Learned estimates of DFT results (not first-principles results)

[ML-r2SCAN+U] Cu5Sc2O2(PO4)4 [C2]: log-log slope of magnetic moment versus volume = 0.05
[ML-r2SCAN+rVV10] Sr3BSbTe7 [Pnma], (010) surface: ESS − EV (filled surface states) = 0.223 eV